At the ML-r²SCAN level, Th₂La₅KO₂ (space group I4/mmm) shows a lowest plasmon of 9.5 eV.
At the ML-r2SCAN+U level, TbMnO4 (space group I4122) shows a transverse sound speed of 2.96 km/s.
At the ML-HSE level, AlBiAg₂O₄ (space group C2/m) shows a predicted least direct gap of 2.60 eV.
According to ML-r2SCAN+U, MnMgF₄ (space group I4̄) (at a temperature of 300 K) has a frequency below which heat is carried (50%) of 53.5 cm-1.
According to ML-r²SCAN, a (100)-oriented surface of ZrTiO₄ (space group Cmmm) has a tensile surface stress averaged over directions of 0.68 N/m.
At the ML-r²SCAN level, NbCrSn2 (space group Pmc21) shows a cohesive energy with spin-orbit coupling of 3.99 eV/atom.
According to ML-r2SCAN with spin–orbit coupling, ScInPS (space group P21/c) has a valence spin splitting of 0.00 meV.
According to ML-HSE06 with spin–orbit coupling, the Si₀.₁₈₇₅Ge₀.₈₁₂₅/Si₀.₀₃₁₂₅Ge₀.₉₆₈₇₅ heterojunction, pseudomorphic on Si(001) has a predicted first layer's gap of 0.57 eV.
According to ML-r²SCAN, MgAsSi3 (space group I4mm) has a volume of 21.0 Å³ per atom.
According to ML-r²SCAN, Pt₁₄Pd₈Ti₈Mg₂La (space group P3̄m1) has a reflectance (450 nm) of 54.5 %.
According to ML-r²SCAN, amorphous ZrFeTe (atomic ratio Zr:Fe:Te = 49:43:8) (remark: a learned potential made the glass) has a mean coordination of 11.8.
At the ML-r2SCAN+rVV10 with HSE06 band edges level, a vacant Sc site (Va_{Sc}) in ScInAg₂Te₄ (space group I4̄) (Δμ at the growth limit of lowest defect ΔHf) (remark: further charges may be stable) shows a formation energy with Fermi level at valence band top (charge 0) of 1.85 eV.
At the ML-r²SCAN level, Ta₃Pt (space group Cmcm) shows an interband ε2 (1 eV) of 48.3.
According to ML-r2SCAN+rVV10, Zr₂CCl (space group R3̄m) has an interband ε2 (1.5 eV) of 15.1.
According to ML-r2SCAN+rVV10 shifted to the HSE06 gap, FeC₆O₂N₆Na₈ (space group C2/m) has a refractive index at long wavelengths of 1.67.
According to ML-HSE, CuPtInO6 (space group P42nm) has an electronic polarisability of 20.0 Å³ per formula unit.
At the ML-r2SCAN+rVV10 level, SnSi₂S₆ (space group R3) shows a mean sound speed of 2.83 km/s.
According to ML-r²SCAN, Sn₃AuLa₃ (space group C2/m) has an interband ε2 (0.5 eV) of 40.8.
According to ML-r2SCAN+rVV10 shifted to the HSE06 gap, GeTa₂O₆F₂ (space group P3̄m1) has an onset of direct absorption at 10 per μm of 5.84 eV.
At the ML-r²SCAN level, Ir₅Ru₂Ni₂ (space group P1̄) shows a resistivity times mean free path along best axis of 7.4 ×10⁻¹⁶ Ω m².
At the ML-r²SCAN level, K₃AsO₄ (space group P6₃) shows a vibrational free energy (1000 K) of -316 meV/atom.
According to ML-r2SCAN+rVV10 shifted to the HSE06 gap, PdAs₄F₁₂ (space group I4̄3m) has a refractive index at 589 nm of 1.67.
According to ML-HSE06 with spin–orbit coupling, the In₀.₉₃₇₅Ga₀.₀₆₂₅As₀.₆₈₇₅P₀.₃₁₂₅/Hg₀.₁₈₇₅Cd₀.₈₁₂₅S heterojunction, pseudomorphic on InP(110) has a predicted first layer's gap of 0.68 eV.
According to ML-r²SCAN, IrMgO₃ (space group R3c) has a largest harvesting figure of 4.42 GPa.